| crystal | space group | functional | VB spin splitting [meV] |
|---|---|---|---|
| AlInMgS4 | Imma, #74 | ML-r2SCAN with spin–orbit coupling | 0.00 |
| Ag4FeF7 | P21/c | ML-r2SCAN with spin–orbit coupling | 0.00 |